Re6SiAl3 (space group P63mc), (11-20) surface; ML-DFT-r2SCAN; surface energy per unit area 2.42 J/m^2
Y11Ge10 (space group I4/mmm), (101) surface; ML-DFT-r2SCAN; surface energy per unit area 1.15 J/m^2
rhombohedral Bi<sub>17</sub>Te<sub>4</sub> (space group #166), (0001) surface plane; ML-r2SCAN+D4; surface energy per unit area 0.21 J/m^2
orthorhombic Au<sub>3</sub>Fe<sub>3</sub>Zn<sub>2</sub> (space group #63), (100) surface plane; ML-DFT-r2SCAN; surface energy per unit area 1.21 J/m^2